Estimated by a model fitted to DFT

crystal; functional; remark; work of separation [J/m²]
YZn (100)/Cs (100) stack; estimated r²SCAN+rVV10; -; 0.7
Pnma CoB(001) on R-3m LiPb(10-11); estimated r²SCAN+rVV10; -; 2.18
C2/c Ta6S(001) on P6/mmm YGa2(11-20); estimated r²SCAN+rVV10; -; 3.47
IrSi (011)/NbIr (101) stack; estimated r²SCAN+rVV10; -; 3.9
β-Co (100)/Fe2B (001) stack; estimated r²SCAN+rVV10; -; 5.75
P6/mmm ZrB2(0001) on Fm-3m Li2O(111); estimated r²SCAN+rVV10; this method failed a lab check: work of separation; 1.39
Hf2Si (001)/RuO2 (110) stack; estimated r²SCAN+rVV10; -; 5.67
As2S3 (010)/Na2Te (110) stack; estimated r²SCAN+rVV10; -; 0.29
YbSi2 (10-11)/Pr (0001) stack; estimated r²SCAN+rVV10; -; 2.06
NdSe (100)/cubic GeTe (100) stack; estimated r²SCAN+rVV10; this method failed a lab check: work of separation; 1.17
C2/m CuAl(10-1) on Pm-3m TaIr3(100); estimated r²SCAN+rVV10; -; 5.31
FeAs2 (001)/MgMoN2 (10-10) stack; estimated r²SCAN+rVV10; -; 2.07